ML estimates for possibly hypothetical materials:

compound & method & remark & density [g/cm3] \\
\hline
amorphous Ge0.11Se0.62S0.27 & ML-r²SCAN+rVV10 & a learned potential made the glass & 3.6 \\